Estimates, from a fitted model

For each compound: ML-estimated point of fusion [kelvin]; ML-estimated atomic volume [Å³]; ML-estimated bulk modulus [GPa]; ML-estimated formation enthalpy [eV/atom]; ML-estimated Debye temperature Θ_D [K]
Sc3Ge = 1905 21 73 -0.67 376
Rb0.9K0.1Cl = 921 36 17 -2.24 171
K3CeBr6 = 910 37 15 -2.12 151
H3CI = 303 15.8 9 -0.09 152
CeOs2 = 2111 18.6 190 -0.26 192
Sm0.95La0.05ScO3 = 2403 12.8 180 -3.90 516
ScPt2 = 2149 16.6 200 -1.01 294
Tl2Mo(BSe3)2 = 907 24 25 -0.38 157
Tl3FeBr5 = 652 32 18 -0.87 117
cesium tetraiodogallate = 673 46 10 -1.05 102
Rb4EuMnBr3Cl6 = 840 32 19 -2.09 155
Ce0.71V2.29 = 1374 17.7 100 0.01 222
Cl2CsLi = 776 28 19 -2.22 198
Ca3GeSe6 = 1261 27 41 -1.44 230
BaCdGeS4 = 1313 26 35 -1.20 227
Ru0.1V8.9Cu = 1721 13.6 170 -0.04 420